A fitted model's guesses for known or invented materials (not calculations)

- ruthenium(0001)/monolayer α-In2Se3 (tetrahedral indium down) contact: ML-r²SCAN+rVV10 unrelaxed work of separation W_sep 2.20 J/m2
- ordered In0.875Al0.125P (F-43m): ML-r²SCAN+rVV10 K_0 73 GPa
- amorphous Ga0.6Zn0.34Ge0.06Ox: ML-r²SCAN+rVV10 (remark: a learned potential made the glass) elastic modulus 100 GPa
- crystalline Hf3VC4 on an amorphous zirconia substrate, with 2 interfacial O atoms per nm²: ML-r²SCAN (remark: a learned potential made the glass) unrelaxed work of separation 4.33 J/m2
- MgNaSiF7 (Cmce): ML-r²SCAN ΔE_f -3.52 eV atom⁻¹
- amorphous Co–Fe–P (71 at.% Co, 19 at.% Fe and 10 at.% P): ML-r²SCAN (remark: a learned potential made the glass; the modulus is about 15% above a fully relaxed glass's) elastic modulus 157 GPa
- (100)-oriented Y3AsO6 surface (Cmc2_1), from the bulk band edges: ML-r²SCAN valence band maximum below the vacuum level 4.47 eV
- LiNiCuZnSb2 (R3m): ML-r²SCAN+rVV10 predicted bandgap energy 0.00 eV
- crystalline MoTiC2 on amorphous ZrO2: ML-r²SCAN (remark: a learned potential made the glass; this method failed a lab check) effective gate work function φ_m,eff 4.19 eV
- tetragonal silver gallium sulfide (101)/α-CdP2(100): ML-r²SCAN+rVV10 with HSE06 band edges valence band offset ΔE_v (positive if lower in CdP2) -0.58 eV
- R-3m ScAlCO(01-12) on I-42d MgGeP2(001): ML-r²SCAN+rVV10 with HSE06 band edges valence band offset ΔE_v (positive if lower in MgGeP2) 0.50 eV
- CoLiPO4 (Cc): ML-r²SCAN+U modulus of rigidity 32.1 GPa
- cubic lanthanum monotelluride (100) on hexagonal hafnium(0001): ML-r²SCAN+rVV10 (remark: this method failed a lab check) interfacial work of separation 1.87 J/m2
- ReNiSbO7 (P-3): ML-PBEsol+U (remark: without LO-TO splitting) highest phonon wavenumber at q = 0 (without LO–TO splitting) 924 cm-1
- Si13C12N (R3), neutral missing N atom (v_N), N-rich: ML-r²SCAN defect formation energy 3.82 eV
- (101)-oriented intermetallic Zr2Ir2Ga surface (C2/c): ML-r²SCAN E_vac − E_F 4.14 eV
- TaAlGeO5 (Pnnm), (110) surface: ML-r²SCAN valence band maximum below the vacuum level 6.32 eV
- SrPbSi2O6 (P21): ML-r²SCAN+rVV10 modulus of rigidity 38.6 GPa
- MnB31N32 (P21/m): ML-r²SCAN ΔE_f -1.28 eV atom⁻¹
- Mg3Al9Co2Sb2As11S3 (P-1): ML-r²SCAN ΔE_f -0.63 eV atom⁻¹
- calcium copper hafnium oxide CaCu2HfO4 (Pnnm), (110) slab, from the bulk band edges: ML-r²SCAN valence band maximum below the vacuum level 4.52 eV
- nickel cadmium telluride NiCd3Te4 (P-43m), Te-on-Cd antisite (Te_Cd): ML-r²SCAN+rVV10 with HSE06 band edges (remark: further charges may be stable) (+1/0) thermodynamic transition level above the valence band edge 0.39 eV
- amorphous Ge67Te33 oxide: ML-r²SCAN+rVV10 (remark: a learned potential made the glass) ρ 4.55 g cm⁻³
- barium copper oxide BaCu2O2 (Pnma): ML-r²SCAN ΔE_f -1.49 eV atom⁻¹